Estimated by a model fitted to DFT

* o-HfO<sub>2</sub> (space group Pca2<sub>1</sub>), Br<sub>O</sub>-Co<sub>i</sub> complex: estimated DFT-HSE06 binding energy E<sub>b</sub> (neutral pair from neutral constituents, isolated defects minus complex) 0.97 eV